Estimated by a model fitted to DFT

[surrogate HSE06] cubic boron monoarsenide (No. 216), Ga–Y defect pair (Ga_As–Y_B): binding energy (positive if they attract) (Fermi level at the valence band's top) = 0.56 eV
[estimated HSE06] cubic magnesium monoxide (No. 225), Cl–S defect pair (Cl_O–S_O): binding energy (positive if they attract) (Cl_O(+1) + S_O(0) → Cl_O–S_O(+1)) = 0.12 eV
[ML-estimated HSE06] bixbyite diindium trioxide (No. 206), Sb–Cr defect pair (Sb_In–Cr_i): binding energy (positive if they attract) (Fermi level at the host's own trapped hole's level) = -1.88 eV
[surrogate HSE06] hexagonal boron nitride, C–Mn defect pair (C_N–Mn_B): binding energy (positive if they attract) (C_N(-1) + Mn_B(-1) → C_N–Mn_B(-2)) = -1.06 eV
[estimated HSE06] α-quartz SiO2 (P3221), Fe on Si's site next to O on Si's site: binding energy (positive if they attract) (Fe_Si(0) + O_Si(+1) → Fe_Si–O_Si(+1)) = 1.17 eV
[ML-HSE06] monoclinic hafnium zirconate (No. 7), Si–Te defect pair (Si_Hf–Te_O), ordered alloy phase: binding energy (positive if they attract) (Si_Hf(0) + Te_O(0) → Si_Hf–Te_O(0)) = 1.88 eV
[ML-HSE06] wurtzite beryllium monoxide (No. 186), B–Zn defect pair (B_Be–Zn_Be): binding energy (positive if they attract) (B_Be(-4) + Zn_Be(-2) → B_Be–Zn_Be(-6)) = -1.36 eV
[surrogate HSE06] wurtzite gallium mononitride (No. 186), Ca–Ta defect pair (Ca_Ga–Ta_Ga): binding energy (positive if they attract) (Ca_Ga(-1) + Ta_Ga(+2) → Ca_Ga–Ta_Ga(+1)) = 1.17 eV
[ML-estimated HSE06] anatase titanium(IV) oxide, Se–vacancy defect pair (Se_O–V_Ti): binding energy (positive if they attract) (Fermi level at mid-gap) = 3.93 eV
[estimated HSE06] monoclinic zirconium(IV) oxide, P–Be defect pair (P_O–Be_i): binding energy (positive if they attract) (P_O(-1) + Be_i(0) → P_O–Be_i(-1)) = 0.55 eV
[ML-HSE06] α-aluminum(III) oxide, Zn–O defect pair (Zn_Al–O_i): binding energy (positive if they attract) (Zn_Al(-1) + O_i(+1) → Zn_Al–O_i(0)) = 0.95 eV
[surrogate HSE06] 3C-SiC (F-43m), S on C's site next to Se on Si's site: binding energy (positive if they attract) (between neutral defects) = 0.67 eV
[ML-predicted HSE06] monoclinic hafnium(IV) oxide, La–F defect pair (La_Hf–F_i): binding energy (positive if they attract) (La_Hf(0) + F_i(+1) → La_Hf–F_i(+1)) = 1.68 eV
[surrogate HSE06] diamond cubic elemental silicon (No. 227), F–Li defect pair (F_i–Li_i): binding energy (positive if they attract) (Fermi level at the valence band's top) = -0.14 eV
[estimated HSE06] wurtzite aluminium nitride (No. 186), B–I defect pair (B_Al–I_N): binding energy (positive if they attract) (B_Al(0) + I_N(+2) → B_Al–I_N(+2)) = 1.39 eV
[ML-HSE06] cubic zinc monosulfide, defect pair of a Cu interstitial and a vanadium interstitial: binding energy (positive if they attract) (Fermi level at mid-gap) = -0.02 eV